Compound, Symmetry, System, Theory, Remark, Result
amorphous Zr93La7 oxide, -, -, ML-r2SCAN+rVV10, a learned potential made the glass, energy of formation ΔEf -3.68 eV atom⁻¹
B12La3V2W, Cmmm, (110) face, ML-DFT-r2SCAN, -, electron work function 3.39 eV
Ni(001) on Mg-ended KMgF3(001) (cubic perovskite structure), -, -, ML-r2SCAN+rVV10 with HSE06 band edges, -, ΦBn 4.47 eV
PTe2Th2, R-3m, (0001) face, ML-RPBE, -, C adsorption energy (RPBE) 4.47 eV
CuAlO2 (10-10) [P6_3/mmc] deposited on PrHg (100) [Pm-3m], -, -, ML-r2SCAN+rVV10, this method failed a lab check, work per unit area to separate the interface into two free surfaces 1.85 J m⁻²
amorphous Co58B33Mo9, -, -, ML-DFT-r2SCAN, a learned potential made the glass, energy of formation ΔEf -0.02 eV atom⁻¹
Ag2GaV, Fm-3m, -, ML-DFT-r2SCAN, without LO-TO splitting, highest-frequency Γ mode without LO–TO splitting 199 1/cm
Mg0.0625Cd0.9375Te–CdTe0.9375Se0.0625 heterointerface grown on CdTe(110), -, -, ML-HSE06 + spin-orbit coupling, this method failed a lab check, band offset CBM(second layer) − CBM(first layer) -0.15 eV
NdNbO4 (010) [C2/c] deposited on CaCN2 (01-12) [R-3m], -, -, ML-r2SCAN+rVV10, this method failed a lab check, work per unit area to separate the interface into two free surfaces 0.87 J m⁻²
Li2Rb2S4Th, C2/m, -, ML-r2SCAN+rVV10, -, hole mass 1.93 mₑ
Ca2HfO4, Pbam, F on O's site, ML-r2SCAN with HSE06 band edges, further charges may be stable, charge-state transition level (+1/0) referenced to the VBM 5.21 eV
amorphous Ge30Ga16Te54, -, -, ML-r2SCAN+rVV10, a learned potential made the glass, E-modulus 28.9 GPa
C10H14Cl2F5N3Ti, C2/c, -, ML-r2SCAN+rVV10, -, hole mass 6.7 mₑ
BaCeCuS3, Cmcm, -, ML-r2SCAN+rVV10, -, hole mass 20.9 mₑ
In0.875Ga0.125As0.25P0.75–Ga0.8125In0.1875Sb heterointerface grown on GaP0.3125Sb0.6875(001), -, -, ML-HSE06 + spin-orbit coupling, this method failed a lab check, band offset VBM(first layer) − VBM(second layer) -1.16 eV
Ag5Bi5Ca6O30Pb4, P2, (010) face, ML-r2SCAN+rVV10, -, γ_surf 1.06 J m⁻²
1L-PtS2 on an Au (111) electrode, -, -, ML-r2SCAN+rVV10, -, unrelaxed work of adhesion 0.74 J m⁻²
C13H22O5, R3m, N substitutional on O (N_{O}), ML-DFT-HSE06, further charges may be stable, charge-state transition level (0/-1) referenced to the VBM 3.35 eV
Hf2ZrC3, Pbca, -, "ML-r2SCAN, quasi-harmonic to first order", -, r²SCAN orientation-averaged coefficient of linear thermal expansion at 300 K 5.7 ×10⁻⁶ K⁻¹
InAs (110) [F-43m] deposited on V3Sb (100) [Pm-3n], -, -, ML-r2SCAN+rVV10, this method failed a lab check, work per unit area to separate the interface into two free surfaces 2.23 J m⁻²
O8P, P4_2/mnm, (210) face, ML-DFT-r2SCAN, -, γ_surf 0.14 J m⁻²
Au, -, dilute-limit W incorporation, ML-DFT-r2SCAN, -, solution enthalpy referenced to the pure solute element 2.44 eV
AgCdGaSe2Te, P2_12_12_1, (103) face, ML-r2SCAN+rVV10, -, E_vac − E_VBM 5.63 eV
a-Se0.47Ge0.31S0.22, -, -, ML-r2SCAN+D3, a learned potential made the glass, per-atom formation energy -0.19 eV atom⁻¹
monolayer WSi2N4 on Mg(10-10), -, -, ML-r2SCAN+rVV10 with HSE06 band edges, this method failed a lab check, ΦBn 0.44 eV
double-layer Bi3S4, -, -, ML-r2SCAN+rVV10, this method failed a lab check, energy per unit area required to separate the layers 0.317 J m⁻²
HfMgNi10Ru8, P-4m2, -, ML-DFT-r2SCAN, -, enthalpy of formation -0.01 eV atom⁻¹
Cd3Eu2Gd4O3S8, C2, -, ML-DFT-r2SCAN, without LO-TO splitting, highest-frequency Γ mode without LO–TO splitting 474 1/cm
CoLi4O6Po, C2, -, ML-r2SCAN+U, -, hole mass 7.0 mₑ
RbOH·3H2O, P2_1/c, -, ML-DFT-r2SCAN, -, bulk modulus B0 22.0 GPa
BaMoO4 (001) [I4_1/a] deposited on BaSnO3 (110) [Pm-3m], -, -, ML-r2SCAN+rVV10, this method failed a lab check, work per unit area to separate the interface into two free surfaces 1.17 J m⁻²
Co, Im-3m, dilute-limit Bi incorporation, ML-DFT-r2SCAN, -, solution enthalpy referenced to the pure solute element 2.67 eV